| crystal | symmetry | theory | vibrational free energy at 100 K [meV per atom] |
|---|---|---|---|
| Nd4AsP3 | P-43m | ML-r²SCAN+rVV10 | 26 |